# Estimates from a network trained on simulations for possibly hypothetical materials

Calculations on Ti9Ge14Ir9 (No. 121) with ML-r2SCAN yield a K0 of 172 GPa.
With ML-r2SCAN, we obtain for a crystalline Cr3Nb/a-Al2O3 stack (remark: a learned potential made the glass; this method failed a lab check) a Φm,eff of 4.00 eV.
Calculations on Sr3Fe on amorphous ZrO2 with ML-r2SCAN (remark: a learned potential made the glass; this method failed a lab check) yield a Φm,eff of 3.55 eV.
With an ML model of the study of a defect (r2SCAN, against HSE06's band edges, with one trapped carrier's self-interaction removed), we obtain for a Mo substitutional on As in Mg8ZnAs6 (No. 12) (remark: further charges may be stable) a defect formation energy at mid-gap under the most favorable growth conditions of 3.33 eV.
Calculations on Ge0.51S0.33Ga0.16 glass with ML-r2SCAN+D3 (remark: a learned potential made the glass) yield an estimated electronic band gap ignoring tail states of 1.48 eV.
Calculations on the Zn2PN3(100) [Cmc2_1]/Cu3NbSe4(100) [P-43m] interface with ML-r2SCAN+rVV10 with HSE06 band edges yield a VBO (Zn2PN3 − Cu3NbSe4) of -0.01 eV.
Calculations on a N substitutional on C in SiC (No. 216) with an ML model of the study of a defect (r2SCAN, against HSE06's band edges, with one trapped carrier's self-interaction removed) (remark: further charges may be stable) yield a defect formation energy at mid-gap under the most favorable growth conditions of -0.31 eV.
With ML-r2SCAN, we obtain for Li in an hcp Co matrix (T = 500 K) a free energy of grain boundary segregation of -0.21 eV.
With ML-r2SCAN+rVV10 with HSE06 band edges, we obtain for TmP2(001) [P4_32_12] covered by HfTe2(0001) [P-3m1] (remark: this method failed a lab check; 4f levels left out) an Ec − EF at the interface of 0.78 eV.
With ML-BEEF-vdW, on RPBE's structures, we obtain for the (100) surface of Fe3Rh4Ga (P4/mmm) an adsorption energy ΔE_H calculated with the BEEF-vdW functional of -0.50 eV.
Calculations on a neutral C vacancy in Ta2C (No. 129) (C-rich growth conditions) with ML-r2SCAN yield a defect formation energy of 2.54 eV.
Calculations on SrMg3In (No. 15) with ML-r2SCAN yield a ρ(300 K) of 28.3 μΩ-cm.